This document contains no calculations or measurements, only machine-learned estimates of what each named method would give. Some random noise has been added.

Estimated HSE06 puts the pair binding strength (energy by which the neutral pair lies below its separate neutral constituents) for a pair of adjacent defects in 1L molybdenum diselenide comprising an adsorbed Pt atom and the As_Se substitutional defect at 1.96 eV.
Estimated r2SCAN puts the segregation energy (final minus initial energy as the dopant leaves the semiconductor interior for the best interface site) for Zn at a site normally held by Ge sitting between the dizirconium silicide (relaxed from COD 2310931) film and the germanium(111) surface (remark: an idealized interface) at -1.3 eV.
Applied to the nickel germanide (MnP type)/SiGe(001) interface with Te on a host lattice site (remark: an idealized interface), estimated r2SCAN gives the solute segregation energy (energy with the dopant at its preferred interface site less that with it in the semiconductor) as -2.5 eV.
For the separation energy per unit area (after relaxation, impurity kept on the side that minimizes the energy) of a film of AgMg(110) on ditungsten boride (101) with Ti at an areal density of 3.3 nm^-2 at the interface (remark: this method has passed no lab check, and failed one on pairs that react), estimated r²SCAN+rVV10 yields 2.9 J m⁻².
